Properties predicted by machine learning for possibly hypothetical materials

Within ML-r2SCAN+rVV10, the Co$_{2}$Pt (100) surface (C2/m, No. 12) is found to have an electron work function of 4.81 eV.
Within ML-r2SCAN, the (10-10) surface of Pd3B2 (P63/mmc) is found to have an electron work function of 4.87 eV.
Within ML-r2SCAN with HSE06's shift, melt-quenched amorphous Si–Al–Y–O–N (21.6 at.% Si, 9.4 at.% Al, 8.3 at.% Y, 42.5 at.% O and 18.2 at.% N) (remark: a learned potential made the glass; this method failed a lab check) is found to have a predicted Tauc band gap of 5.03 eV.
Ba$_{9}$Cr$_{4}$Sn$_{4}$P$_{2}$SeO$_{3}$ (C2/m, No. 12) was studied in ML-r2SCAN+rVV10 (remark: without LO-TO splitting), where its highest phonon wavenumber at q = 0 (without LO–TO splitting) equals 514 1/cm.
Within ML-HSE06+SOC, the InP/AlAsSb (Sb fraction 0.1875) heterojunction grown on In$_{0.75}$Al$_{0.25}$As(110) (remark: this method failed a lab check) is found to have an E$_{v}$(InP) - E$_{v}$(AlAs$_{0.8125}$Sb$_{0.1875}$) of -0.26 eV.
Within ML-r2SCAN+rVV10, CrB(010) on a TiAl(001) substrate (remark: this method failed a lab check) is found to have an ideal work of separation (W$_{sep}$) of 6.03 J m-2.
Within ML-r2SCAN with HSE06's shift, melt-quenched amorphous Hf–Al–Nb–O (15.7 at.% Hf, 9 at.% Al, 8.7 at.% Nb and 66.6 at.% O) (remark: a learned potential made the glass; this method failed a lab check) is found to have a predicted Tauc band gap of 4.39 eV.
A neutral O vacancy in Sr6Ni5O15 (R32) (O-rich) was studied in ML-r2SCAN+U, where its energy of formation equals 1.12 eV.
melt-quenched amorphous Hf–Zr–Ba–O–N (20.6 at.% Hf, 16.3 at.% Zr, 1.9 at.% Ba, 32.4 at.% O and 28.8 at.% N) was studied in ML-r2SCAN+rVV10 (remark: a learned potential made the glass), where its E$_{form}$ equals -2.71 eV atom⁻¹.
Within ML-HSE06, NiCrO$_{4}$·H$_{2}$O (C2/c, No. 15) is found to have a predicted energy gap of 3.30 eV.
Within ML-r2SCAN, La2Zn3P4 (P21/m) is found to have a formation enthalpy of -0.99 eV atom⁻¹.
Within ML-HSE06, LiMoMnAl (F-43m) is found to have a predicted energy gap of 0.00 eV.
Cs8TiZn2W6O26 (P1) was studied in ML-r2SCAN, where its hole mass equals 29.5 m0.
Within ML-HSE06+SOC, the MgSSe (Se fraction 0.875)/InP heterojunction grown on ZnTe(110) (remark: this method failed a lab check) is found to have an E$_{c}$(InP) - E$_{c}$(MgS$_{0.125}$Se$_{0.875}$) of -0.91 eV.
Within ML-r2SCAN+U, cobalt aluminate (C2/c, No. 15) (remark: without LO-TO splitting) is found to have a highest phonon wavenumber at q = 0 (without LO–TO splitting) of 784 1/cm.
the ZrGe$_{2}$/ZnO(0001) interface was studied in ML-r2SCAN, where its interface energy per unit area equals -2.63 J m-2.
1L α-In$_{2}$Se$_{3}$ (octahedral In down) in contact with Ru(10$\bar{1}$0) was studied in ML-r2SCAN+rVV10 with HSE06 band edges (remark: this method failed a lab check), where its n-type barrier height equals -0.04 eV.
Mn9CdGaSb7S19 (Pmn21) was studied in ML-r2SCAN+rVV10, where its G equals 23.9 GPa.
Within ML-r2SCAN+rVV10 with HSE06 band edges, an AuSn$_{4}$(010) contact to Ba$_{3}$As$_{2}$O$_{8}$(0001) (remark: this method failed a lab check) is found to have an n-type barrier height of 3.26 eV.
an Ag$_{2}$F(01$\bar{1}$1) contact to CaF$_{2}$(110) was studied in ML-r2SCAN+rVV10 with HSE06 band edges (remark: this method failed a lab check), where its n-type barrier height equals 4.51 eV.
Zr$_{4}$AlV$_{2}$N (P6$_{3}$/mmc, No. 194) was studied in ML-r2SCAN, where its formation enthalpy equals -0.61 eV atom⁻¹.
amorphous Fe66La25B9 oxide was studied in ML-r2SCAN with HSE06's shift (remark: a learned potential made the glass; this method failed a lab check), where its predicted Tauc band gap equals 4.11 eV.
K2S2O7 (C2) was studied in ML-r2SCAN, where its predicted energy gap equals 6.13 eV.
Within ML-r2SCAN+rVV10, melt-quenched amorphous Si–Nb–Al–O (14.3 at.% Si, 10 at.% Nb, 9 at.% Al and 66.8 at.% O) (remark: a learned potential made the glass) is found to have a density (d) of 3.05 g cm⁻³.
the VSn$_{2}$ (11$\bar{2}$1) surface (P6$_{4}$22, No. 181) was studied in ML-RPBE, where its E$_{ads}$ of OOH (RPBE) equals 2.57 eV.
The (110) surface of Cu2ZrBr6 (P-1) was studied in ML-r2SCAN+rVV10, where its VBM depth below vacuum equals 6.05 eV.
the AlAs/In$_{0.125}$Ga$_{0.875}$As$_{0.5}$Sb$_{0.5}$ heterojunction grown on GaAs(001) was studied in ML-HSE06+SOC (remark: this method failed a lab check), where its E$_{c}$(In$_{0.125}$Ga$_{0.875}$As$_{0.5}$Sb$_{0.5}$) - E$_{c}$(AlAs) equals 0.02 eV.
VMnCoIr5 (P4/mmm) was studied in ML-r2SCAN, quasi-harmonic to first order, where its mean linear thermal expansion coefficient at room temperature from r2SCAN equals 8.1 ppm/°C.
The neutral point defect $\mathrm{V_{Sc}}$ in Sc$_{2}$PdGe$_{8}$ (P4/mmm, No. 123) (Sc-rich conditions) was studied in ML-LDA, where its energy of formation equals 2.39 eV.
an YGe$_{3}$(010) contact to RbCaF$_{3}$(100) was studied in ML-r2SCAN+rVV10 with HSE06 band edges (remark: this method failed a lab check), where its n-type barrier height equals 0.71 eV.
a-CoZrB (atomic ratio Co:Zr:B = 44:23:33) was studied in ML-r2SCAN (remark: a learned potential made the glass), where its density (d) equals 7.31 g cm⁻³.
SrO(100) on a Fe$_{2}$B(211) substrate was studied in ML-r2SCAN+rVV10 (remark: this method failed a lab check), where its ideal work of separation (W$_{sep}$) equals 1.23 J m-2.